We used a machine-learned model to estimate what the named method would give for every value below; these are not calculations or measurements. Some random noise has been added.

Result for rutile-type MgF2(110) covered first with 4.0 atoms of C per square nanometre and then with Ag(001) (remark: this method failed a lab check: a work of adhesion's change between two substrates), ML-r2SCAN+rVV10 level, relaxed adhesion energy (work per area to split the interface, minimized over which surface keeps the impurity): 0.41 J/m².
The predicted relaxed film-substrate work of separation for Ir(111) on MoB2(10-14) (rhombohedral MoB2 structure) with 2.9 atoms/nm² of N trapped beneath the film (remark: not checked against measurements), using ML-r2SCAN, is 2.7 J/m2.
Turning to the Ge-on-Si substitution at an interface site in the NbH2/Si(110) stack (remark: an idealized interface), the ML-r2SCAN interface segregation energy (referenced to the dopant inside the semiconductor, negative if the best interface site attracts it) amounts to about 0.0 eV.
The value we adopt for the ML-r2SCAN separation energy per unit area (after relaxation, impurity kept on the side that minimizes the energy) of the Ir(111)-on-rutile-type RuO2(110) interface carrying F at 7.7 atoms per nm² (remark: not checked against measurements) is 1.0 J/m².
Turning to a layer of Ir(111) on a substrate of Al-ended Ti3AlC2(0001) (312 MAX structure) with a sheet density of 7.0e14 B atoms per cm² sandwiched between them (remark: this method has passed no lab check, and failed one on pairs that react), the ML-r2SCAN+rVV10 relaxed separation work (lower of the values for leaving the impurity on the film or on the substrate) amounts to 4.2 J/m2.
